Estimates, from a fitted model

ML-estimated bulk modulus [GPa]
Cu₁.₉₀₀₈Co₀.₀₁₉₂O₀.₉₆Br₀.₁₂ 100
thallium(III) sulfide 24
YSi₄ 90
Sr₃AlBaO₆ 100
Zn₅In₆Se₁₄ 42
CoNi7 190
TePbS₃ 32
Rh₀.₆Pt₀.₄ 270
Mn₂Hg 80
Zr₃Ga 100
CaZr₂Sb₂ 71
Cs₉FeSb₄ 13
Zr5SnSb2 (I4/mcm) 110
ICoCr₂O₈ 47
CdC2O2 61
GeClTe 20
Er₃CdC 80
MoP6W2S15 20
Sm₁.₈₈Bi₀.₁₂Ir₂O₇ 200
Ag22Re 110
beryllium phosphide 100